Surrogate-model predictions

Task: estimate the ML-predicted r2SCAN+rVV10 result for a film of YB2(10-11) on PtS(101) (remark: this method failed a lab check: work of separation).
Answer: ideal work of separation 2.69 J m⁻²

Task: estimate the ML-predicted r2SCAN+rVV10 result for a film of LaZn5(10-10) on Ba2NF(10-14) (remark: this method failed a lab check: work of separation).
Answer: ideal work of separation 1.49 J m⁻²

Q: What does ML-predicted r2SCAN+rVV10 give for R-3c GaF3(0001) on R-3 MgPdF6(0001)?
A: The ideal work of separation is 1.38 J m⁻².

Q: What does ML-predicted r2SCAN+rVV10 give for Fm-3m Co2MnGe(100) on Pm-3m MgAu(111)?
A: The ideal work of separation is 2.82 J m⁻².

Task: estimate the ML-predicted r2SCAN+rVV10 result for CuPd(110) on Co-ended CoSi(111) (FeSi structure) (remark: this method has passed no lab check, and failed one on pairs that react).
Answer: ideal work of separation 3.4 J m⁻²

Task: estimate the ML-predicted r2SCAN+rVV10 result for Pnnm PtO2(010) on Pnma PrScO3(100).
Answer: ideal work of separation 2.79 J m⁻²

Task: estimate the ML-predicted r2SCAN+rVV10 result for a film of MnPd(110) on t-ZrO2(101) (remark: this method failed a lab check: work of separation).
Answer: ideal work of separation 1.32 J m⁻²

Q: What does ML-predicted r2SCAN+rVV10 give for a film of Ti2InN(0001) on CuGaTe2(103) (remark: this method failed a lab check: work of separation)?
A: The ideal work of separation is 2.76 J m⁻².